{"compound": "Ba3PtAl3", "space_group": "C2/m", "method": "ML-r²SCAN", "ΔHf (incl. SOC) [eV per atom]": -0.5}
{"compound": "Na2MgSiSe2S2", "space_group": "No. 5", "method": "ML-r²SCAN", "estimated volumetric deformation potential of the energy gap [eV]": -3.1}
{"compound": "Mg3Pt4Zr2", "space_group": "No. 12", "method": "ML-r²SCAN", "color coordinate L*": 78}
{"compound": "Ti4ON", "space_group": "No. 109", "method": "ML-r²SCAN", "550 nm reflectance [%]": 51}
{"compound": "CsMnPO4", "space_group": "No. 63", "method": "ML-r²SCAN+U", "Debye temperature ΘD based on the mean phonon frequency ⟨ω⟩ [K]": 764}
{"compound": "Sn(SeO3)2", "space_group": "No. 146", "method": "ML-r²SCAN + spin-orbit coupling", "spin splitting of the conduction band [meV]": 10}
{"compound": "TiPt3/4H-SiC(0001) stack", "method": "ML-r²SCAN with HSE06 band edges", "remark": "this method failed a lab check", "ΦBp [eV]": 1.4}
{"compound": "B2OS2", "space_group": "I41md", "method": "ML-r²SCAN", "vibrational Helmholtz free energy at 1000 K [meV per atom]": -126}